Estimates, from a fitted model

Table. ML-estimated formation enthalpy per atom [eV/atom].
TbTe3H3O9 is -1.6
Pt2Ir2HgSe6 is -0.36
AlNdSrO4 is -3.6
Hf3Ti4Cu6Se11 is -1.0
SrAl2Te4Ru3S6 is -0.8
As3Ca5H [P6_3/mcm] is -1.2
rhodium monoxide (RhO) is -0.70
Y7N3 is -1.2
Bi2Ni5 [C2] is -0.02
Nd3SbO3 [C2/m] is -3.0
NH4GaS2O8 is -1.3
Pb5SeO9 is -1.1
ReMgO3 is -2.2
Sn2Bi2Te5Pb3S3 is -0.37
CaFeGe2O6 is -2.2
Pd2RbF7 is -1.8
BaTl2GeO4 is -1.8
Ta2O3 [P2_1/c] is -2.6
TePt3 is -0.13
ErH3 is -0.62
P2Cu3 is -0.14
Rh2Mn is -0.23
MoSeO3 is -1.4
Ta3Na3SO11 is -2.6
Si0.25Sn0.78Te is -0.27
Ti3NO3 is -2.8
Ni2C2 is 0.16
TmBr2 is -1.9
Sr10Si10S is -0.67
FeSm2F9 is -3.7
AsPS2.5Se0.5 is -0.23
iron(II) selenate (FeSeO4) is -1.2